CuPd(110) on Si-ended Mo5Si3(110) (W5Si3 structure) by ML-r2SCAN+rVV10 (remark: this method failed a lab check) => ideal work of separation (W_sep) 3.5 J m-2
Al₀.₂₅In₀.₇₅P–Al₀.₁₈₇₅In₀.₈₁₂₅As heterointerface grown on In₀.₇₅Al₀.₂₅P(001) by ML-HSE06 with spin–orbit coupling (remark: this method failed a lab check) => valence band lineup (In₀.₇₅Al₀.₂₅P measured from In₀.₈₁₂₅Al₀.₁₈₇₅As) -0.7 eV
amorphous Sc-N (44 at.% N, balance Sc, 2.281 g/cc) by ML-r2SCAN+rVV10 (remark: a learned potential made the glass) => Young's modulus of elasticity 149 GPa
LiSr₄B₃N₆ in Im3̄m, No. 229, pair of Sr_Li and Li_Sr antisite defects, charge: 0 by ML-r²SCAN => E_f (close antisite pair) 1.9 eV
Ni12GaB5 in Immm by ML-r²SCAN => bulk resistivity at room temperature 32 μΩ cm
amorphous Ti58Ta35Ni7 by ML-r²SCAN (remark: a learned potential made the glass) => ΔE_f 0.1 eV/atom
Ti₇Sb₉Mo₆W₈ in P6mm, No. 183 by ML-r²SCAN => bulk resistivity at room temperature 130 μΩ cm
Cu₃F₈ in P2₁/c, No. 14 by ML-r²SCAN => estimated energy gap 0.6 eV